Surrogate-model predictions

{"formula": "α-quartz SiO2", "sg": "P3_221, #154", "case": "complex formed by an iron interstitial and cadmium substituting for silicon (Fe_i–Cd_Si)", "xc": "ML-HSE06 hybrid DFT", "remark": "shallow levels aren't counted", "transition level above valence band (+2/+1) [eV]": 0.08}
{"formula": "2H-AlN", "case": "complex formed by boron substituting for aluminum and arsenic substituting for nitrogen (BAl–AsN)", "xc": "ML-HSE06 hybrid DFT", "binding energy (positive if they attract) (As_N(0) + B_Al(0) → As_N–B_Al(0)) [eV]": 1.19}
{"formula": "2H-MoS2", "sg": "P6_3/mmc, #194", "case": "complex formed by yttrium substituting for molybdenum and scandium substituting for molybdenum (YMo–ScMo)", "xc": "ML-HSE06 hybrid DFT", "binding energy (positive if they attract) (Sc_Mo(-1) + Y_Mo(-1) → Sc_Mo–Y_Mo(-2)) [eV]": -0.2}
{"formula": "orthorhombic Si2N2O", "sg": "Cmc2_1, #36", "case": "platinum hopping between interstitial positions, +1 charge state", "xc": "ML-r2SCAN meta-GGA", "migration barrier [eV]": 0.65}
{"formula": "hexagonal La2O3", "case": "complex formed by sulfur substituting for oxygen and sulfur substituting for oxygen (SO–SO)", "xc": "ML-HSE06 hybrid DFT", "remark": "shallow levels aren't counted", "transition level above valence band (+2/0) [eV]": 2.51}
{"formula": "monoclinic HfO2", "sg": "P21/c", "case": "Ti on Hf's site next to W on Hf's site", "xc": "ML-predicted HSE06 hybrid DFT", "remark": "shallow levels aren't counted", "transition level above valence band (+2/+1) [eV]": 2.9}
{"formula": "zinc-blende ZnSe", "case": "complex formed by a vacant zinc site and hafnium substituting for zinc (VZn–HfZn)", "xc": "ML-HSE06 hybrid DFT", "binding energy (positive if they attract) (between neutral defects) [eV]": 4.46}
{"formula": "theta-Al2O3", "case": "complex formed by sodium substituting for aluminum and chlorine substituting for oxygen (NaAl–ClO)", "xc": "ML-HSE06 hybrid DFT", "binding energy (positive if they attract) (Cl_O(+1) + Na_Al(-2) → Cl_O–Na_Al(-1)) [eV]": 1.79}
{"formula": "wurtzite GaN", "case": "complex formed by zinc substituting for gallium and germanium substituting for gallium (ZnGa–GeGa)", "xc": "ML-HSE06 hybrid DFT", "binding energy (positive if they attract) (Fermi level at the valence band's top) [eV]": 0.18}
{"formula": "InGaZnO4", "sg": "P2/m", "case": "Be on Zn's site next to interstitial Co, an ordered alloy", "xc": "estimated HSE06 hybrid DFT", "binding energy (positive if they attract) (Be_Zn(0) + Co_i(+2) → Be_Zn–Co_i(+2)) [eV]": 0.53}
{"formula": "2H-WS2", "sg": "P63/mmc", "case": "Ga on W's site next to I on S's site", "xc": "ML-estimated HSE06 hybrid DFT", "binding energy (positive if they attract) (Ga_W(-2) + I_S(+1) → Ga_W–I_S(-1)) [eV]": 1.27}
{"formula": "diamond cubic Si", "case": "complex formed by a potassium interstitial and substitutional aluminum (K_i–Al_Si)", "xc": "ML-estimated HSE06 hybrid DFT", "binding energy (positive if they attract) (Al_Si(-1) + K_i(+1) → Al_Si–K_i(0)) [eV]": 0.58}
{"formula": "4H-SiC", "case": "complex formed by an oxygen interstitial and scandium substituting for silicon (O_i–Sc_Si)", "xc": "ML-predicted HSE06 hybrid DFT", "binding energy (positive if they attract) (Sc_Si(-1) + O_i(0) → Sc_Si–O_i(-1)) [eV]": 0.73}
{"formula": "monoclinic Ga2O3", "case": "complex formed by a chromium interstitial and germanium substituting for gallium (Cr_i–Ge_Ga)", "xc": "ML-estimated HSE06 hybrid DFT", "binding energy (positive if they attract) (Ge_Ga(+1) + Cr_i(+1) → Ge_Ga–Cr_i(+2)) [eV]": -0.43}
{"formula": "diamond-cubic Ge", "sg": "Fd-3m", "case": "Sn on Ge's site next to interstitial F", "xc": "ML-predicted HSE06 hybrid DFT", "remark": "shallow levels aren't counted", "transition level above valence band (+1/-1) [eV]": 0.12}
{"formula": "cubic Y2O3", "sg": "Ia-3, #206", "case": "complex formed by sulfur substituting for oxygen and lithium substituting for yttrium (SO–LiY)", "xc": "surrogate HSE06 hybrid DFT", "binding energy (positive if they attract) (Li_Y(0) + S_O(+2) → Li_Y–S_O(+2)) [eV]": 4.42}
{"formula": "HfSiO4", "sg": "I4_1/amd, #141", "case": "complex formed by yttrium substituting for hafnium and strontium substituting for silicon (YHf–SrSi)", "xc": "ML-estimated HSE06 hybrid DFT", "binding energy (positive if they attract) (between neutral defects) [eV]": 1.21}
{"formula": "wurtzite ZnO", "sg": "P6_3mc, #186", "case": "carbon hopping between interstitial positions, neutral", "xc": "ML-estimated r2SCAN meta-GGA", "migration barrier [eV]": 1.76}
{"formula": "zinc-blende Si0.5Ge0.5", "case": "complex formed by a hydrogen interstitial and strontium substituting for silicon (H_i–Sr_Si), modeled as an ordered alloy", "xc": "estimated HSE06 hybrid DFT", "remark": "shallow levels aren't counted", "transition level above valence band (0/-1) [eV]": 0.49}
{"formula": "diamond-cubic C", "sg": "Fd-3m, #227", "case": "arsenic hopping between interstitial positions, -1 charge state", "xc": "estimated r2SCAN meta-GGA", "migration barrier [eV]": 4.83}
{"formula": "h-BN", "sg": "P6_3/mmc, #194", "case": "complex formed by a cobalt interstitial and sodium substituting for boron (Co_i–Na_B)", "xc": "surrogate HSE06 hybrid DFT", "binding energy (positive if they attract) (Fermi level at the valence band's top) [eV]": 2.35}
{"formula": "rock-salt MgO", "sg": "Fm-3m, #225", "case": "titanium hopping between interstitial positions, +3 charge state", "xc": "ML-estimated r2SCAN meta-GGA", "migration barrier [eV]": 1.51}
{"formula": "rutile GeO2", "sg": "P4_2/mnm, #136", "case": "complex formed by aluminum substituting for germanium and silver substituting for germanium (AlGe–AgGe)", "xc": "estimated HSE06 hybrid DFT", "binding energy (positive if they attract) (Ag_Ge(+1) + Al_Ge(-1) → Ag_Ge–Al_Ge(0)) [eV]": 0.74}
{"formula": "fluorite-type CaF2", "sg": "Fm-3m, #225", "case": "vacancy-mediated chlorine diffusion on the fluorine sublattice, +3 charge state", "xc": "surrogate HSE06 hybrid DFT", "migration barrier [eV]": 2}